Machine-learning estimates, not calculations

With ML-predicted HSE06 hybrid DFT, we obtain for a W substitutional on Zr paired with a Ga substitutional on Zr in monoclinic zirconium(IV) oxide [P2_1/c, No. 14] (remark: shallow levels aren't counted) a (3+/2+) thermodynamic transition level above the valence band edge of 0.17 eV.
With estimated HSE06 hybrid DFT, we obtain for a Sr substitutional on Ga paired with a Sc substitutional on Ga in alpha-gallium mononitride (remark: shallow levels aren't counted) a (0/-) thermodynamic transition level above the valence band edge of 0.68 eV.
With ML-HSE06 hybrid DFT, we obtain for an interstitial N atom paired with a B substitutional on C in 4H-carborundum [P6_3mc, No. 186] (remark: shallow levels aren't counted) a (3+/2+) thermodynamic transition level above the valence band edge of 0.16 eV.